{"compound": "orthorhombic Sr2PdO3(001)/polar orthorhombic ZrO2(110) heterojunction", "method": "ML-r2SCAN+rVV10 with HSE06 band edges", "valence offset (film less substrate) [eV]": 1.1}
{"compound": "Mg3Ga12CoPd6Pt2", "space_group": "No. 166", "method": "ML-r2SCAN meta-GGA", "estimated band gap [eV]": 0.0}
{"compound": "Rb6WP4", "space_group": "No. 186", "method": "ML-r2SCAN meta-GGA", "mean electron mass [m_e]": 2.4}
{"compound": "melt-quenched amorphous AlLaSiOx (Al:La:Si = 57:36:7)", "method": "ML-r2SCAN+rVV10", "remark": "a learned potential made the glass", "density [g/cm³]": 4.5}
{"compound": "Mn3MoO6", "space_group": "R-3", "method": "ML-r2SCAN+U", "mean linear thermal expansion at 300 K [ppm/K]": 12}
{"compound": "LuZnGaO4", "space_group": "No. 160", "method": "ML-HSE06, on the structure from r2SCANh", "electronic permittivity in HSE06": 3.6}
{"compound": "P-4m2 AlGaAs2(100) [zincblende (110)] on F-43m GaN(110)", "method": "ML-r2SCAN+rVV10 with HSE06 band edges", "valence offset (film less substrate) [eV]": 1.6}
{"compound": "Ca3Mn4Al2B13", "space_group": "Imm2", "system": "Ca and B on each other's sites, charge: 0", "method": "ML-r2SCAN meta-GGA", "energy to exchange two nearby atoms [eV]": 5.7}
{"compound": "Ir2Si in contact with Ga2AsSb(001)", "method": "ML-r2SCAN meta-GGA", "interface energy [J/m²]": 0.8}
{"compound": "BaMn2O4", "space_group": "Pbcm", "system": "O vacancy", "method": "ML-HSE06 hybrid DFT", "remark": "further charges may be stable", "transition level above valence band (0/-1) [eV]": 3.1}
{"compound": "Zn2(TeO3)Cl2", "space_group": "No. 56", "system": "zinc diffusion via vacancies, ion charge: 2, path: the easiest", "method": "ML-r2SCAN+rVV10 on a learned potential's paths", "migration barrier [eV]": 0.7}
{"compound": "Ac3TaO7", "space_group": "No. 166", "method": "ML-G0W0 with spin-orbit coupling", "estimated band gap [eV]": 5.5}